Estimated by a model fitted to DFT

[surrogate HSE06] α-Al2O3 [R-3c, rhombohedral], Sn_Al–Nb_Al center: binding energy (positive if they attract) (Fermi level at the valence band's top) = -0.82 eV